Estimated by a model fitted to DFT

surrogate r2SCAN+rVV10 predicts that a ThIr$_5$(0001) [P6/mmm]/ErMg(110) [Pm-3m] stack has a separation work of 4.8 J/m^2.
surrogate r2SCAN+rVV10 gives an InS(010) [Pnnm]/GaO$_2$H(100) [Pnma] stack a separation work of 0.73 J/m^2.
surrogate r2SCAN+rVV10 predicts that P63/mmc Cd(0001) on P6/mmm LaGa2(0001) has a separation work of 1.75 J/m^2.
surrogate r2SCAN+rVV10 predicts that a CuPN$_2$(100) [I-42d]/YNbO$_4$(010) [C2/c] stack has a separation work of 0.92 J/m^2.
surrogate r2SCAN+rVV10 predicts that I4/mcm CuAl2(110) on P63/mmc Pm(0001) has a separation work of 2.67 J/m^2.
surrogate r2SCAN+rVV10 gives a Ta$_2$C(0001) [P-3m1]/BaTiO$_3$(100) [P4mm] stack (remark: this method failed a lab check: work of separation) a separation work of 2.98 J/m^2.
surrogate r2SCAN+rVV10 predicts that a NbB$_2$(10-11) [P6/mmm]/Ca$_4$Sb$_2$O(001) [I4/mmm] stack (remark: this method failed a lab check: work of separation) has a separation work of 1.12 J/m^2.
surrogate r2SCAN+rVV10 predicts that a Ti$_5$Se$_4$(100) [I4/m]/Bi(01-12) [R-3m] stack has a separation work of 0.74 J/m^2.
surrogate r2SCAN+rVV10 gives a Ni$_3$Ge(100) [Pm-3m]/La$_2$O$_2$Se(0001) [P-3m1] stack (remark: this method failed a lab check: work of separation) a separation work of 1.75 J/m^2.
surrogate r2SCAN+rVV10 predicts that a MgAl$_2$C$_2$(0001) [P-3m1]/MgAl$_2$O$_4$(111) [Fd-3m] stack has a separation work of 2.02 J/m^2.
surrogate r2SCAN+rVV10 gives a GeAsSe(001) [Pnna]/MgTi$_2$O$_5$(110) [Cmcm] stack a separation work of 0.33 J/m^2.
surrogate r2SCAN+rVV10 predicts that Pm-3m ScPt(110) on P42/mnm MgTa2O6(101) (remark: this method failed a lab check: work of separation) has a separation work of 1.41 J/m^2.